Surrogate-model predictions

With estimated r²SCAN+rVV10, we obtain for the interface between Cd(0001) and orthorhombic perovskite-structured CaZrO₃(001) (remark: this method failed a lab check: a work of adhesion's change between two substrates) a work of separation (WoS) of 0.56 J/m².

Calculations on P42/mnm MgSb2O6(100) on P212121 BeO2H2(001) with estimated r²SCAN+rVV10 yield a work of interfacial separation of 1.57 J/m².

With estimated r²SCAN+rVV10, we obtain for cubic Ti₂C(100)/tetragonal MgSiAs₂(101) (remark: this method failed a lab check: work of separation) a work of interfacial separation of 2.25 J/m².

With estimated r²SCAN+rVV10, we obtain for P63/m Si3N4(10-10) on P-421m BaSe3(101) a work of interfacial separation of 1.45 J/m².

With estimated r²SCAN+rVV10, we obtain for tetragonal Mo₅Si₃(110)/cubic SnTe(100) (remark: this method failed a lab check: work of separation) a work of interfacial separation of 2.15 J/m².

Calculations on Pnma Ni2Si(100) on Fm-3m Ni(110) with estimated r²SCAN+rVV10 yield a work of interfacial separation of 4.66 J/m².

Calculations on tetragonal Ta₃B₂(111)/hexagonal CaIn₂P₂(0001) with estimated r²SCAN+rVV10 (remark: this method failed a lab check: work of separation) yield a work of interfacial separation of 2.66 J/m².

Calculations on Fm-3m La(111) on P-3m1 CaMg2Sb2(0001) with estimated r²SCAN+rVV10 (remark: this method failed a lab check: work of separation) yield a work of interfacial separation of 1.32 J/m².

Calculations on cubic LuS(100)/rhombohedral Sb₂Te₃(0001) with estimated r²SCAN+rVV10 (remark: this method failed a lab check: work of separation) yield a work of interfacial separation of 0.95 J/m².

Calculations on Cu3Au-type PaIr₃(110)/α-Al(111) with estimated r²SCAN+rVV10 yield a work of interfacial separation of 4.74 J/m².

With estimated r²SCAN+rVV10, we obtain for P-3m1 Sm2O2S(0001) on I41/amd HfSiO4(101) a work of interfacial separation of 1.73 J/m².

With estimated r²SCAN+rVV10, we obtain for the interface between Hf(0001) and calcium hexaboride-structured YB₆(111) (remark: this method has passed no lab check, and failed one on pairs that react) a work of separation (WoS) of 3.47 J/m².

With estimated r²SCAN+rVV10, we obtain for Pm-3m VTc(110) on P6/mmm MgB2(10-11) a work of interfacial separation of 4.29 J/m².

With estimated r²SCAN+rVV10, we obtain for fcc Co(111)/kagome CoSn(0001) a work of interfacial separation of 3.86 J/m².

With estimated r²SCAN+rVV10, we obtain for hexagonal Ru(0001)/orthorhombic YCuS₂(100) (remark: this method failed a lab check: work of separation) a work of interfacial separation of 2.13 J/m².

Calculations on fcc Cu(110)/monoclinic Nb₂Se(001) with estimated r²SCAN+rVV10 yield a work of interfacial separation of 1.9 J/m².

With estimated r²SCAN+rVV10, we obtain for hexagonal CdSe(10-10)/hexagonal Mg₃BN₃(10-12) a work of interfacial separation of 0.94 J/m².

With estimated r²SCAN+rVV10, we obtain for P63/mmc V2AlC(0001) on Pm-3m Ti3AlN(110) a work of interfacial separation of 4.31 J/m².

Calculations on rhombohedral NaTlO₂(10-14)/trirutile MgSb₂O₆(100) with estimated r²SCAN+rVV10 yield a work of interfacial separation of 0.43 J/m².

Calculations on hexagonal BaAgSb(10-10)/Ruddlesden-Popper Ba₂ZrS₄(001) with estimated r²SCAN+rVV10 yield a work of interfacial separation of 0.61 J/m².

With estimated r²SCAN+rVV10, we obtain for Fm-3m Ag(100) on I-42d MgGeP2(101) (remark: this method failed a lab check: work of separation) a work of interfacial separation of 1.28 J/m².

With estimated r²SCAN+rVV10, we obtain for cubic InP(110)/tetragonal BaTiO₃(110) a work of interfacial separation of 1.15 J/m².

Calculations on tetragonal TaAs(001)/monoclinic Ir₄Si₅(100) with estimated r²SCAN+rVV10 yield a work of interfacial separation of 3.29 J/m².

With estimated r²SCAN+rVV10, we obtain for Ba(110) on Ti2N(101) (anti-rutile structure) (remark: this method has passed no lab check, and failed one on pairs that react) a work of separation (WoS) of 1.52 J/m².